Surrogate-model predictions for possibly hypothetical materials (not simulated directly):

Calculations on Cs4K2Ca3Eu3Bi6 (P-4m2) with ML-r2SCAN+rVV10 yield a me* of 0.40 mₑ.
Calculations on the junction between In0.5625Al0.4375As0.25P0.75 and In0.9375Al0.0625As0.25P0.75, coherently strained to (001)-oriented In0.75Ga0.25As with ML-HSE06 + SOC (remark: this method failed a lab check) yield a CBO (In0.9375Al0.0625As0.25P0.75 relative to In0.5625Al0.4375As0.25P0.75) of -0.46 eV.